Estimates for ideal, clean interfaces

crystal & theory & remark & work of separation [J m⁻²] \\
\hline
PrCd (110) on a TmTl (110) substrate & estimated r2SCAN+rVV10 & - & 2.05 \\
Cc Cu2SiS3(010) on R-3m Bi2GeTe4(0001) & estimated r2SCAN+rVV10 & - & 0.26 \\
erbium antimonide (100) on a cuprous oxide (111) substrate & estimated r2SCAN+rVV10 & this method failed a lab check: work of separation & 1.67 \\
magnesium cyanamide (01$\bar{1}$2) on a Na$_2$HgO$_2$ (001) substrate & estimated r2SCAN+rVV10 & - & 0.48 \\
niobium disilicide (0001) on a strontium orthovanadate (0001) substrate & estimated r2SCAN+rVV10 & this method failed a lab check: work of separation & 0.93 \\
silver thiophosphate (010) on a Ca$_2$PI (0001) substrate & estimated r2SCAN+rVV10 & - & 0.25 \\
titanium aluminide (001) on a nickel diantimonide (010) substrate & estimated r2SCAN+rVV10 & - & 3.34 \\
Fm-3m TaN(100) on Pm-3m Ti3AlC(100) & estimated r2SCAN+rVV10 & - & 3.33 \\